# ML estimates for possibly hypothetical materials

Calculations on bilayer MnC2S4 with ML-r²SCAN+rVV10 (remark: this method failed a lab check) yield a work of separation of 0.254 J/m².
With ML-r²SCAN+rVV10, we obtain for the Al2Zr2O5(OH)4 bilayer (space group No. 1) (remark: this method failed a lab check) a work of separation of 0.628 J/m².